# Approximate values from a learned model for materials that may not exist (not first-principles results)

With ML-r²SCAN+rVV10, we obtain for Sr3Ba3As2N2 [P6_3/mmc] an elastic modulus c13 of 23 GPa.
With ML-DFT (r2SCAN), we obtain for ZnGaAu2Ba [P4/nmm] an elastic modulus c13 of 60 GPa.
With ML-DFT (r2SCAN), we obtain for Zn3PtZr4 [Pmm2] an elastic modulus c13 of 90 GPa.
With ML-r²SCAN+rVV10, we obtain for V2TeSe8 [I422] an elastic modulus c13 of 14 GPa.
Calculations on AgNb(SO4)2 [R-3] with ML-DFT (r2SCAN) yield an elastic modulus c13 of 24 GPa.
Calculations on Al3Pd2Sr3 [C2/m] with ML-DFT (r2SCAN) yield an elastic modulus c13 of 27 GPa.
With ML-r²SCAN+U, we obtain for MgLiF3 [Cmcm] an elastic modulus c13 of 46 GPa.
Calculations on Pt9NiGa2AlMg8 [R3m] with ML-DFT (r2SCAN) yield an elastic modulus c13 of 86 GPa.
Calculations on FRh3P2 [P6/mmm] with ML-DFT (r2SCAN) yield an elastic modulus c13 of 110 GPa.
With ML-DFT (r2SCAN), we obtain for Ru3B [Pnma] an elastic modulus c13 of 228 GPa.
With ML-DFT (r2SCAN), we obtain for Cu2Ir3Ge [R-3m] an elastic modulus c13 of 168 GPa.
With ML-r²SCAN+U, we obtain for FeCa2SeO6 [P1] an elastic modulus c13 of 89 GPa.
With ML-r²SCAN+rVV10, we obtain for SnSiSe [P21/m] an elastic modulus c13 of 14 GPa.
Calculations on Sr2Al3Ge4Bi [P-4m2] with ML-DFT (r2SCAN) yield an elastic modulus c13 of 34 GPa.
With ML-DFT (r2SCAN), we obtain for tantalum diantimonide [Pnnm] an elastic modulus c13 of 70 GPa.
Calculations on Ti7Cu4S16 [Immm] with ML-DFT (r2SCAN) yield an elastic modulus c13 of 61 GPa.